Hint: CaFeZnF7 has an ML-estimated volume per atom of 12.75 Å³.